Estimated by a model fitted to DFT

ML-r2SCAN+rVV10 run on Ti2GaC(0001)/MgBe2N2(0001) junction (remark: this method failed a lab check: work of separation) finished: work of separation = 3.37 J/m²
ML-r2SCAN+rVV10 run on CuAu3(111)/SrTl(111) junction finished: work of separation = 1.96 J/m²
ML-r2SCAN+rVV10 run on Y3Ge4(001)/Ir3Si(110) junction finished: work of separation = 4.2 J/m²
ML-r2SCAN+rVV10 run on TiSi2(111) (C49 structure)–Ba(110) interface (remark: this method has passed no lab check, and failed one on pairs that react) finished: work of separation = 1.94 J/m²
ML-r2SCAN+rVV10 run on WSi2(001)/Co2B(101) junction finished: work of separation = 4.46 J/m²
ML-r2SCAN+rVV10 run on Pt2B(0001)/YCuS2(001) junction (remark: this method failed a lab check: work of separation) finished: work of separation = 1.11 J/m²
ML-r2SCAN+rVV10 run on TiSi2(001) (Cmcm)/TaC(100) junction finished: work of separation = 1.94 J/m²
ML-r2SCAN+rVV10 run on NbO(100)/ZrGe2(010) junction finished: work of separation = 3.67 J/m²
ML-r2SCAN+rVV10 run on Pt(110)/GeSe(100) junction (remark: this method failed a lab check: work of separation) finished: work of separation = 2.52 J/m²
ML-r2SCAN+rVV10 run on I4/mmm Gd2BiO2(001) on I4/mcm CuAl2(211) finished: work of separation = 2.07 J/m²
ML-r2SCAN+rVV10 run on Cr2AlC(0001)/BaMg2Bi2(10-11) junction (remark: this method failed a lab check: work of separation) finished: work of separation = 1.69 J/m²
ML-r2SCAN+rVV10 run on Cu2GeTe3(101)/Ba3Nb2O8(0001) junction (remark: this method failed a lab check: work of separation) finished: work of separation = 0.38 J/m²